These calculated values have been blurred a little, so none is exact.

Q: What is the approximate hybrid DFT (HSE06) ε(1−/3−) − Ev for F on O's site next to a vacancy of Ge in α-quartz GeO2 (P3121) (remark: F_O–v_Ge(-3) may not be converged; F_O–v_Ge can rearrange into a lower defect)? A: about 4.17 eV.
For a substitutional Ga impurity (Ge or Si site) at the Ge-on-Si(001) interface (areal density 0.84 × 10¹⁴ cm⁻²), the energy change on moving the impurity from bulk germanium to the interface at the approximate DFT (r2SCAN) level of theory is 0.12 eV.
In the case of a cubic MgO(100)/cubic PbS(100) stack, the conduction band lineup (MgO measured from PbS) from approximate r2SCAN+rVV10 with HSE06 band edges is 4.28 eV.
Our approximate r2SCAN+rVV10 with HSE06 band edges estimate of the conduction band lineup (BaI₂ measured from Ge₄As₂Te₇) for an orthorhombic BaI₂(101)/rhombohedral Ge₄As₂Te₇(0001) stack is 2.01 eV.
For a system consisting of zinc replacing germanium or silicon at the interface between the Ge layer and the Si₀.₂₅Ge₀.₇₅(001) substrate (areal density 1.59 × 10¹⁴ cm⁻²) (remark: the alloy is an ordered stand-in), the approximate hybrid DFT (HSE06) energy for Ge-site substitution in the second atomic layer of Ge with respect to the main interfacial site is about 0.0 eV.
Result for Be substituting for Al or Ga at the Al₀.₅Ga₀.₅As/GaAs(001) interface (areal density 1.56 × 10¹⁴ cm⁻²), approximate hybrid DFT (HSE06) level, energy of segregation to the interface from within GaAs: 0.1 eV.
We report the approximate hybrid DFT (HSE06) Ec − ε(1−/2−) for Zn_{Al}-Mg_{Al} in wurtzite aluminum nitride (P6₃mc, No. 186) as 3.52 eV.
This section concerns a cubic LaP(100)/hexagonal CdSe(101̄0) stack, whose conduction band lineup (LaP measured from CdSe) in approximate r2SCAN+rVV10 with HSE06 band edges is -0.55 eV.
Applied to Si₀.₅Ge₀.₅ on (110) Si with C substitution for either Ge or Si at the interface (areal density 0.6 × 10¹⁴ cm⁻²) (remark: the alloy is an ordered stand-in), approximate DFT (r2SCAN) gives the band offset shift (Si₀.₅Ge₀.₅ − Si) as about 0.0 eV.
The predicted pair binding energy (energy cost of separating the pair) for EF = Ev + Eg/2 for Cd on Ga's site next to O on N's site in wurtzite GaN (P63mc), using approximate hybrid DFT (HSE06), is 1.16 eV.
We report the approximate r2SCAN with HSE06 band edges hole Schottky barrier for a film of Zr₃Ir on ZnO(0001̄) (remark: this method failed its lab check) as about 3.2 eV.
The approximate hybrid DFT (HSE06) data give the energy of the highest saddle point for an impurity jump for migration of the P_{Si}–Vac_{Si} pair in 4H-silicon carbide (1+ charge state) (remark: The program warned of excitonic_instability at the lowest form or on the highest hop, so an electronic state may not be the lowest; At the highest saddle the closed shell isn't the lowest electronic state; If the spin changes on the way, to 2 unpaired electrons, the barrier in r2SCAN could be as low as 5.53 eV; If the spin changes on the way, to 2 unpaired electrons, the barrier in HSE06 could be as low as 6.24 eV) as 6.85 eV.
Q: What is the approximate hybrid DFT (HSE06) pair binding energy (energy cost of separating the pair) for p-type limit, EF = Ev for Sn on In's site next to W on In's site in InGaZnO4 (P2/m, an ordered alloy) (remark: Sn_In–W_In(+4) may not be converged; W_In(+3) may not be converged)? A: about -0.99 eV.
If you need the conduction band lineup (Al₀.₅Ga₀.₅As measured from GaAs) for the Al₀.₅Ga₀.₅As/GaAs(001) interface, approximate DFT (r2SCAN) gives about 0.36 eV.
The electron Schottky barrier shift ΔφBn for the S-on-Ge substitution with 2 Ni and 3 Ge neighbours in the film of the a-Ni₀.₅₀Ge₀.₅₀-on-Ge contact (site 2, sample 3), according to approximate r2SCAN (VASP, relaxed, k points: 4), is about 0.1 eV.
The approximate hybrid DFT (HSE06) number for the ΔEm for 3D migration of Zr hopping between interstitial positions in zinc-blende ZnSe (2+ charge state, unpaired electrons: 2) (remark: The search reached its limit of time before it had tried every likely hop, so a lower path is likelier than usual; If the spin changes on the way, to 0 unpaired electrons, the barrier in r2SCAN could be as low as 0.74 eV; If the spin changes on the way, to 0 unpaired electrons, the barrier in HSE06 could be as low as 0.90 eV) is about 1.18 eV.
Q: What is the approximate DFT (r2SCAN) unrelaxed Wad for the HfO₂–Nb₃Al interface (remark: a learned potential made the glass)? A: 2.51 J/m^2.
For a Ge/Ge₀.₈₄₃₇₅Si₀.₁₅₆₂₅ heterostructure, strained to Ge₀.₉₀₆₂₅Sn₀.₀₉₃₇₅ (001), approximate HSE06 + spin-orbit coupling gives the valence band lineup (Ge measured from Si₀.₁₅₆₂₅Ge₀.₈₄₃₇₅) as 0.15 eV.
